crystal & space group & functional & result \\
\hline
CaPd$_6$Ge$_2$ & P4/mmm & ML-r2SCAN & intraband plasma frequency 4.19 eV \\
SrCa2In4GeAu3 & Pm & ML-r2SCAN & intraband plasma frequency 3.76 eV \\
Ca$_3$PdAg$_2$ & P4/mmm & ML-r2SCAN & intraband plasma frequency 5.68 eV \\
Y$_3$NiSi$_2$ & Pnma & ML-r2SCAN & intraband plasma frequency 1.58 eV \\
MgZrPd$_2$ & Fm-3m & ML-r2SCAN+rVV10 & intraband plasma frequency 5.56 eV \\
Ti$_6$V$_3$SnGe$_2$ & P3m1 & ML-r2SCAN & intraband plasma frequency 1.67 eV \\
Ca$_3$Pt$_2$Zn$_9$ & P4mm & ML-r2SCAN & intraband plasma frequency 4.97 eV \\
Mg3Cu7 & C2/m & ML-r2SCAN & intraband plasma frequency 7.99 eV \\
CaPt8Cu22Zn & P4/mmm & ML-r2SCAN & intraband plasma frequency 4.93 eV \\
Mo$_2$Cr$_3$B$_2$ & C2/m & ML-r2SCAN & intraband plasma frequency 3.23 eV \\
TaMo$_3$Rh$_3$Au$_2$ & Pmmm & ML-r2SCAN & intraband plasma frequency 4.85 eV \\
Zr$_4$Ga$_2$S & Pbam & ML-r2SCAN & intraband plasma frequency 2.56 eV \\
Zr6Ti2Mn3Ni & R-3 & ML-r2SCAN & intraband plasma frequency 2.21 eV \\
Sr8Ti3Zn3Si16Pt9Au & P4mm & ML-r2SCAN & intraband plasma frequency 3.25 eV \\
Ag$_2$ScSeS$_2$ & Cmc2$_1$ & ML-r2SCAN+rVV10 & intraband plasma frequency 1.87 eV \\
V$_2$RuRh$_5$ & Amm2 & ML-r2SCAN & intraband plasma frequency 4.71 eV \\
RhPdSn$_4$ & Immm & ML-r2SCAN & intraband plasma frequency 4.94 eV \\
PdCu$_5$Ga$_6$ & Immm & ML-r2SCAN & intraband plasma frequency 7.01 eV \\
Sc$_2$MgP & P6$_3$/mmc & ML-r2SCAN & intraband plasma frequency 2.78 eV \\
LiIn$_4$ & Imma & ML-r2SCAN & intraband plasma frequency 7.00 eV \\
W$_5$MnIr$_6$ & Pmm2 & ML-r2SCAN & intraband plasma frequency 4.05 eV \\
Ta$_3$Fe$_4$Pt$_{13}$Rh$_3$ & P-31m & ML-r2SCAN & intraband plasma frequency 2.85 eV \\
Sc$_2$Pt$_4$AlAu & Amm2 & ML-r2SCAN & intraband plasma frequency 4.10 eV \\
Y$_2$Au$_3$Zn$_4$Al & P-4m2 & ML-r2SCAN & intraband plasma frequency 5.55 eV \\
HfNb3Co6Ru2 & R3m & ML-r2SCAN & intraband plasma frequency 2.12 eV \\
Ni$_2$RhZn$_4$ & I4/mmm & ML-r2SCAN & intraband plasma frequency 4.81 eV \\
Ti$_3$PdO & I4/mcm & ML-r2SCAN & intraband plasma frequency 2.67 eV \\
TaV$_3$Mo$_{15}$Rh$_3$ & Cmm2 & ML-r2SCAN & intraband plasma frequency 4.18 eV \\
MgZrAgAu & F-43m & ML-r2SCAN & intraband plasma frequency 4.17 eV \\
LaFeP$_2$ & P4/nmm & ML-r2SCAN & intraband plasma frequency 3.07 eV \\
BiNb2O6 & Pbcn & ML-r2SCAN, from the Fermi surface & average unscreened plasma frequency 1.54 eV \\
PbNb2S4 & R-3m & ML-r2SCAN+rVV10 & intraband plasma frequency 3.04 eV \\